According to ML-r2SCAN+rVV10, a-Sn–Zr–O (17 at.% Sn, 16.3 at.% Zr and 66.7 at.% O) (remark: a learned potential made the glass) has a formation energy of -2.7 eV/atom.

At the ML-r2SCAN+rVV10 level, a-Si–Zr–B–O (23.6 at.% Si, 8.1 at.% Zr, 2 at.% B and 66.3 at.% O) (remark: a learned potential made the glass) shows a formation energy of -3.1 eV/atom.

According to ML-r2SCAN+rVV10, a-Hf–Ti–Lu–O (28.3 at.% Hf, 3 at.% Ti, 2.4 at.% Lu and 66.3 at.% O) (remark: a learned potential made the glass) has a formation energy of -3.7 eV/atom.

At the ML-r2SCAN+rVV10 level, a-CaNH (atomic ratio Ca:N:H = 61:19:20, ρ = 1.824 g/cm³) (remark: a learned potential made the glass) shows a formation energy of -0.6 eV/atom.